Machine-learning estimates (not simulated directly).

With ML-hybrid DFT (HSE06), we obtain for Au3MnO3 (space group P21/c) a predicted band gap of 0.08 eV.